Estimates, from a fitted model

Columns: ML-estimated bulk modulus [GPa]; ML-estimated Debye temperature [K]; ML-estimated shear modulus [GPa]
Ca₂MnCrO₆ 165, 577, 82
Sn₃N₃.₉P₀.₁ 163, 468, 93
AgAl0.2Ga0.8Te2 [I-42d] 41.9, 181, 17.5
ZrB₁₁.₂₈Si₀.₇₂ 206, 892, 160
DyP₁₂Ru₄ 180, 560, 102
Te₂Pd₀.₅₈Au₀.₄₂ 56, 187, 23.6
Nb₀.₄₃Mo₀.₅₇B₂ 290, 785, 202
KLaV₂O₇ 44.6, 318, 22.2
Cd2GeSe4 38.9, 193, 17.1
AlP₄S₈ 15.2, 226, 9.5
Er₂Zr₂Te₇ 35.6, 182, 22.5
Re₂O 340, 408, 151
La₆SeO₁₂ 129, 383, 54
TiAgO 149, 357, 59
Fe₀.₂₄Rh₁.₇₆O₃ 227, 441, 73
V₃O₄ 187, 599, 82